These calculated values have been blurred a little, so none is exact

| Crystal | System | Theory | Remark | Result |
|---|---|---|---|---|
| m-HfO$_{2}$ | F$_{i}$–Nb$_{Hf}$ center | approximate HSE | Nb_Hf–F_i can rearrange into a lower defect; F_i can rearrange into a lower defect | E$_{bind}$ for Nb$_{Hf}^{0}$ + F$_{i}^{-}$ ⇌ (Nb$_{Hf}$–F$_{i}$)$^{-}$ (energy released on pairing) 0.09 eV |
| Ge | Si$_{Ge}$–B$_{Ge}$ center | approximate HSE | - | E$_{bind}$ for B$_{Ge}^{-}$ + Si$_{Ge}^{0}$ ⇌ (B$_{Ge}$–Si$_{Ge}$)$^{-}$ (energy released on pairing) 0.18 eV |